Surrogate-model predictions for materials that may not exist (not first-principles results).

At the ML-r2SCAN and r2SCAN+rVV10 level, rhombohedral Cu8AgSb4H8N2Cl (R3m, #160) shows an electronic part of the polarisability (αel) of 51 Å³ per formula unit.
According to ML-DFT (r2SCAN), trigonal LuYCu2O4 (P-3m1, #164) has an electronic part of the polarisability (αel) of 15 Å³ per formula unit.
According to ML-hybrid DFT (HSE06), BaSrSF2 (I4mm) has an electronic part of the polarisability (αel) of 11 Å³ per formula unit.
According to ML-hybrid DFT (HSE06), double perovskite Sr2YSbO6 has an electronic part of the polarisability (αel) of 15 Å³ per formula unit.
According to ML-hybrid DFT (HSE06), monoclinic Y2NiB4O10 (P21/c, #14) has an electronic part of the polarisability (αel) of 16 Å³ per formula unit.
According to ML-hybrid DFT (HSE06), tetragonal Ba2NbVO6 (I4/m, #87) has an electronic part of the polarisability (αel) of 18 Å³ per formula unit.
At the ML-DFT (r2SCAN) level, cubic ThOS (P213, #198) shows an electronic part of the polarisability (αel) of 8 Å³ per formula unit.
At the ML-DFT (r2SCAN) level, Cs3GaO3 (P21/c) shows an electronic part of the polarisability (αel) of 17 Å³ per formula unit.
At the ML-hybrid DFT (HSE06) level, tetragonal ZnCoGe2F9 (P42/mnm, #136) shows an electronic part of the polarisability (αel) of 14 Å³ per formula unit.
At the ML-hybrid DFT (HSE06) level, Ba4Y2TiSn2O11 (P2) shows an electronic part of the polarisability (αel) of 44 Å³ per formula unit.
At the ML-hybrid DFT (HSE06) level, Sr3Cu2O6 (C2/c) shows an electronic part of the polarisability (αel) of 20 Å³ per formula unit.
At the ML-hybrid DFT (HSE06) level, orthorhombic K4BaTcB3H20 (Ccce, #68) shows an electronic part of the polarisability (αel) of 28 Å³ per formula unit.
According to ML-r2SCAN and r2SCAN+rVV10, orthorhombic CsYCdSe3 (Cmcm, #63) has an electronic part of the polarisability (αel) of 26 Å³ per formula unit.
At the ML-r2SCAN and r2SCAN+rVV10 level, triclinic C10H12O14In2 (P1, #1) shows an electronic part of the polarisability (αel) of 18 Å³ per formula unit.
At the ML-hybrid DFT (HSE06) level, monoclinic CaHfSi2O7 (C2, #5) shows an electronic part of the polarisability (αel) of 13 Å³ per formula unit.
According to ML-hybrid DFT (HSE06), rhombohedral RhNbO4 (R-3, #148) has an electronic part of the polarisability (αel) of 11 Å³ per formula unit.
According to ML-DFT (r2SCAN), Cd4Te3Se (P-4m2) has an electronic part of the polarisability (αel) of 43 Å³ per formula unit.
At the ML-r2SCAN and r2SCAN+rVV10 level, triclinic Na10Be2Zn3Cl20 (P1, #1) shows an electronic part of the polarisability (αel) of 55 Å³ per formula unit.
According to ML-DFT (r2SCAN), Cu2BeSi2O7 (P-421m) has an electronic part of the polarisability (αel) of 13 Å³ per formula unit.
According to ML-r2SCAN and HSE06, monoclinic Ca(IO3)2 (P21, #4) has an electronic part of the polarisability (αel) of 15 Å³ per formula unit.
According to ML-DFT (r2SCAN), monoclinic Ra2TiO4 (P21/c, #14) has an electronic part of the polarisability (αel) of 15 Å³ per formula unit.
At the ML-r2SCAN and r2SCAN+rVV10 level, orthorhombic Sm3GaS6 (Cmc21, #36) shows an electronic part of the polarisability (αel) of 35 Å³ per formula unit.
At the ML-hybrid DFT (HSE06) level, triclinic Cs3Mg2Np3HgSe9 (P-1, #2) shows an electronic part of the polarisability (αel) of 75 Å³ per formula unit.
At the ML-DFT (r2SCAN) level, tetragonal AgZnPO4 (I-4, #82) shows an electronic part of the polarisability (αel) of 9 Å³ per formula unit.
According to ML-hybrid DFT (HSE06), monoclinic Ba2InScO5 (P21/m, #11) has an electronic part of the polarisability (αel) of 17 Å³ per formula unit.
At the ML-hybrid DFT (HSE06) level, triclinic HgVF6 (P-1, #2) shows an electronic part of the polarisability (αel) of 10 Å³ per formula unit.
At the ML-r2SCAN and r2SCAN+rVV10 level, γ-NH4I shows an electronic part of the polarisability (αel) of 8 Å³ per formula unit.
At the ML-hybrid DFT (HSE06) level, orthorhombic CaCd2S3 (Cmc21, #36) shows an electronic part of the polarisability (αel) of 20 Å³ per formula unit.
According to ML-r2SCAN and r2SCAN+rVV10, orthorhombic TlMnF3 (Pnma, #62) has an electronic part of the polarisability (αel) of 7 Å³ per formula unit.
According to ML-hybrid DFT (HSE06), tetragonal Ra7SrTi8O24 (I4mm, #107) has an electronic part of the polarisability (αel) of 64 Å³ per formula unit.
At the ML-hybrid DFT (HSE06) level, cubic TaCoSn (F-43m, #216) shows an electronic part of the polarisability (αel) of 10 Å³ per formula unit.
At the ML-hybrid DFT (HSE06) level, orthorhombic MoS3 (Pnma, #62) shows an electronic part of the polarisability (αel) of 13 Å³ per formula unit.